# Values estimated by a neural network for materials that may not exist (not calculations)

With ML-r²SCAN+rVV10, we obtain for monolayer Sb2Te3 on Ru(11-20) an unrelaxed W_sep of 4.24 J m-2.